Estimates, from a fitted model

compound | ML-estimated band gap [electron volts]
Li2Cu3(B4O7)4: 3.47
La3BTeO9: 4.03
K1.2Na0.05Bi7.25Pb3.5Se15: 0.48
Fe0.15Mn0.85S2O6: 3.64
Fe2W3O8: 1.10
SnZr0.83Ti0.17Se3: 0.87
Pnma Cs2Zn0.95Cd0.05Cl4: 6.13
Pbcn Li3Gd2(PS4)4: 2.95
Sr2PbO3F2: 2.65
CsHgP: 0.75
R-3m LiLa0.3Y0.7Se2: 2.65
Cs2NaSCl: 3.96
CrV0.96P0.04O4: 2.61
HfHo2O5: 5.32
Pbca YbGeBi0.95Ta0.05O5: 3.51
Al1.88Cu0.12Se2.8: 2.75
BaRu0.1Fe1.9As2: 0.28
Ba2SbAg5P2: 0.73
BaCeAgS1.8Se1.2: 1.94
LiYC3O8: 6.74
Lu0.97Pr0.03PO4: 8.60
In0.3Ga0.7As0.9P0.1: 1.20
Y1.84Sc0.16Na0.3O2.92: 5.91
Na0.6Tl0.4GdS2: 2.70
P2.95Sb0.05N5: 3.92
Zn2SnS3F2: 2.54
Ag2HgGeS4: 1.82
Rb0.25Cs0.75NdS2O8: 7.11
AsNbO4: 3.10
ZnS0.2O0.8: 2.90
Ni0.19Co0.81Cr2O4: 2.73
LiCdAs: 0.60